Task: estimate the ML-DFT (r2SCAN) result for BVO4 (P2/c).
Answer: hole effective mass 2.97 m_e

Task: estimate the ML-DFT (r2SCAN) result for the Al-Au-Zn compound AlAu2Zn2 (I4/mmm).
Answer: ΔE_f -0.23 eV per atom

Task: estimate the ML-DFT-PBEsol result for the (001) surface of Ti-Fe-Mg compound TiFeMg (Cmcm).
Answer: specific surface energy 1.06 J/m^2

Q: What does ML-r2SCAN+rVV10 give for 1L SnSe2 in contact with ZrSiS?
A: The unrelaxed work of separation W_sep is 0.26 J/m^2.

Q: What does ML-DFT (r2SCAN) give for the strontium zinc magnesium fluoride SrZnMgF6 (P-31c) (remark: without LO-TO splitting)?
A: The highest phonon wavenumber at q = 0 (without LO–TO splitting) is 506 cm^-1.

Task: estimate the ML-DFT (r2SCAN) result for a PtAl2 contact to diamond (110).
Answer: specific interfacial energy 4.11 J/m^2

Q: What does ML-hybrid DFT (HSE06) give for the (001) surface of FeSbO3 (P21/c) (from the bulk band edges)?
A: The VBM depth below vacuum is 6.02 eV.

Task: estimate the ML-r2SCAN+rVV10 result for amorphous La25.4Ca9.7Zr5.5Si1.7O48.4N9.2 (remark: a learned potential made the glass).
Answer: density ρ 5.41 g cm⁻³

Q: What does ML-DFT (r2SCAN) give for LaZn2NbN4 (I-42m)?
A: The ΔE_f is -0.84 eV per atom.

Task: estimate the ML-hybrid DFT (HSE06) result for the (01-1) surface of neodymium manganese gallium oxide Nd8MnGa7O24 (P-1) (from the bulk band edges) (remark: 4f levels left out).
Answer: VBM depth below vacuum 6.34 eV

Task: estimate the ML-r2SCAN+rVV10 with HSE06 band edges result for Fm-3m Ag(110) on R-3m BaTiF6(11-20) (remark: this method failed a lab check).
Answer: electron injection barrier 0.51 eV

Task: estimate the ML-r2SCAN+rVV10 result for the (113) surface of cesium scandium sulfide CsScS4 (P4/nbm).
Answer: specific surface energy 0.48 J/m^2